Estimated by a model fitted to DFT

Q: What does surrogate DFT-HSE06 give for Mo on Ga's site next to interstitial Li in beta-Ga2O3 [C2/m] (remark: shallow levels aren't counted)?
A: The (2+/+) thermodynamic transition level above the valence band edge is 2.72 eV.

Q: What does ML-DFT-HSE06 give for In on Hf's site next to interstitial Mn in HfO2 [Pca21] (remark: shallow levels aren't counted)?
A: The (0/-) thermodynamic transition level above the valence band edge is 3.89 eV.

Task: estimate the ML-estimated DFT-HSE06 result for Sc on Si's site next to interstitial O in 4H-SiC [P63mc].
Answer: binding energy of the complex (Fermi level in the middle of the gap, isolated defects minus complex) 0.73 eV

Task: estimate the ML-estimated DFT-HSE06 result for Ba on Zr's site next to K on Zr's site in monoclinic ZrO2 [P21/c] (remark: shallow levels aren't counted).
Answer: (0/-) thermodynamic transition level above the valence band edge 0.94 eV

Q: What does ML-estimated DFT-HSE06 give for the Cu_Ga–Sr_Ga complex in gallium nitride (remark: shallow levels aren't counted)?
A: The (+/0) thermodynamic transition level above the valence band edge is 0.3 eV.

Q: What does ML-predicted DFT-HSE06 give for the Ag_Al–O_N complex in aluminum nitride?
A: The binding energy of the complex (neutral defects, isolated defects minus complex) is 5.54 eV.

Q: What does ML-DFT-HSE06 give for the N_O–Zn_Al complex in theta-alumina [C2/m]?
A: The binding energy of the complex (N_O (q = +2) + Zn_Al (q = +1) -> (N_O–Zn_Al) (q = +3), isolated defects minus complex) is 1.88 eV.